CuZn(110) on a rock salt-structured SrO(110) substrate; ML-r2SCAN+rVV10 with HSE06 band edges; n-type Schottky barrier: 1.7 eV
Ga$_{0.625}$In$_{0.375}$As/In$_{0.0625}$Al$_{0.4375}$Ga$_{0.5}$As$_{0.375}$P$_{0.625}$ heterojunction grown on GaAs(001); ML-HSE06 + SOC (remark: this method failed a lab check); E$_{v}$(In$_{0.375}$Ga$_{0.625}$As) - E$_{v}$(In$_{0.0625}$Al$_{0.4375}$Ga$_{0.5}$As$_{0.375}$P$_{0.625}$): 0.6 eV
amorphous Hf$_{28.9}$Y$_{11.3}$O$_{29.9}$N$_{29.9}$; ML-r2SCAN+rVV10 (remark: a learned potential made the glass); formation energy per atom (E$_{form}$): -2.7 eV atom⁻¹
C$_{6}$H$_{3}$O$_{4}$N$_{2}$Cl(100) slab [P2$_{1}$/c, #14], from the bulk band edges; ML-DFT-r2SCAN; ionization potential: 6.5 eV
amorphous Hf$_{16.2}$La$_{11.6}$Al$_{10.8}$O$_{52.2}$N$_{9.2}$; ML-r2SCAN with HSE06's shift (remark: a learned potential made the glass; this method failed a lab check); estimated optical band gap (Tauc): 4.2 eV
NaH2At [Cmcm]; ML-r2SCAN+rVV10; m$_{h}$*: 1.7 m_0
YRh$_{2}$Si$_{2}$ [I4/mmm, #139], Si–Rh antisite pair, charge: 0; ML-DFT-r2SCAN; formation energy of a close antisite pair: 2.9 eV
Sr$_{4}$Ca$_{3}$MnO$_{8}$ [R$\bar{3}$m, #166]; ML-DFT-r2SCAN (remark: without LO-TO splitting); highest optical phonon frequency at Γ: 486 cm⁻¹